Estimates, from a fitted model

# ML-estimated a lattice parameter [Å]; ML-estimated thermal conductivity k [W/m·K]; ML-estimated highest phonon frequency [cm^-1]; ML-estimated melting temperature T_m [K]; ML-estimated shear modulus [GPa]
rhombohedral CaSnBr$_{6}$ (R$\bar{3}$): 7.8 0.9 232 719 7.6
cubic Ag$_{4}$MgRu (F$\bar{4}$3m): 6.5 24 251 1113 37.9
CsF6FeSr (Fd-3m): 9.7 1.5 564 1086 17.0
hexagonal Ca$_{6}$Tm$_{2}$Sn$_{4}$O$_{17}$ (P6$_{3}$/mmc): 7.0 3.0 706 2218 72
hexagonal W$_{0.9}$Mo$_{0.1}$Se$_{2}$ (P6$_{3}$/mmc): 3.24 26 332 1600 37.4
cubic IrSbSe (P2$_{1}$3): 6.17 8 254 1828 82
cubic Zr$_{3}$BSn (Pm$\bar{3}$m): 4.69 16 530 2009 70
hexagonal Ta$_{7}$BO$_{19}$ (P$\bar{6}$c2): 7.8 2.9 1217 1836 57
hexagonal AlNdPb (P$\bar{6}$2m): 5.14 2.2 274 1471 41.4
cubic Al$_{8}$Co$_{17}$Ti$_{17}$Zr$_{8}$Fe$_{17}$Tl$_{33}$ (Fm$\bar{3}$m): 8.0 4.6 325 1238 48.1
CsCoCuF6 (Fd-3m): 9.9 1.4 605 996 18.9
hexagonal Zr$_{5}$Ge$_{2.99}$Si$_{0.01}$Ru$_{0.5}$ (P6$_{3}$/mcm): 8.0 8 298 2253 78
cubic Cu$_{4}$As$_{2}$Cl$_{3}$ (Pa$\bar{3}$): 8.7 0.79 278 759 16.5
cubic YbCoSb (F$\bar{4}$3m): 6.13 4.9 221 1567 43.4
Cs1.61Rb0.39PtC2 (P-3m1): 5.74 1.8 1824 1139 14.8
rhombohedral TlGdTe$_{2}$ (R$\bar{3}$m): 4.43 0.9 139 1433 18.8
cubic TiSO (P2$_{1}$3): 5.88 3.9 623 1585 49.7
Sr2Zr6BO17 (I4/m): 8.2 2.3 957 2299 68
rhombohedral Pb$_{2}$BSbO$_{6}$ (R$\bar{3}$): 8.0 1.8 1210 1265 33.3
cubic Na$_{3}$GaF$_{6}$ (Fm$\bar{3}$m): 8.6 3.1 578 1195 25.7
Cu2Re2O7 (Fd-3m): 8.3 3.3 811 1226 46.9
Pr0.5Nd0.5Ni2Ge2 (I4/mmm): 4.20 16 261 1639 48.5
tetragonal CdHgS$_{2}$ (I$\bar{4}$2d): 5.53 1.9 306 1294 17.1
trigonal MnTlP$_{3}$S$_{6}$ (P31c): 10.0 1.1 546 790 12.8
TmTaSe4 (P42/mnm): 5.94 1.5 253 1597 23.4
cubic Al$_{0.9}$Mg$_{0.03}$Zn$_{0.028}$Ti$_{0.042}$ (Fm$\bar{3}$m): 10.9 28 373 1004 41.0
cubic EuMn$_{3}$Cr$_{4}$O$_{12}$ (Im$\bar{3}$): 7.5 4.8 700 1967 103
rhombohedral Na$_{3}$Ag$_{3}$W$_{2}$O$_{6}$F$_{5.97}$Cl$_{0.03}$ (R$\bar{3}$): 5.72 0.8 878 823 15.4
Ta0.335Nb0.335Hf0.11Zr0.033Zn0.077Ti0.11 (Im-3m): 4.08 12 272 1986 48.8
cubic GdNiSb: 6.22 2.6 193 1697 52
tetragonal Ce$_{2}$Ni$_{4}$Fe (P4/nmm): 6.6 3.4 283 1095 29.1
Cs2SnBr2.72Cl3.28 (Fm-3m): 10.3 0.59 290 777 5.6